Surrogate-model predictions

formula; method; remark; result
Cu₂CdSnTe₄(001) on CaHI(001); ML-r²SCAN+rVV10; -; separation work 0.16 J/m^2
Ti₆O(0001) on RbN₃(001); ML-r²SCAN+rVV10; this method failed a lab check: work of separation; separation work 2.54 J/m^2
ferroelectric orthorhombic HfO₂(210) on Si₂N₂O(100); ML-r²SCAN+rVV10; -; separation work 3.31 J/m^2
film of NiAl(110) on C(001) (diamond type); ML-r²SCAN+rVV10; this method failed its lab check; ideal work of separation (W_sep) 3.41 J/m^2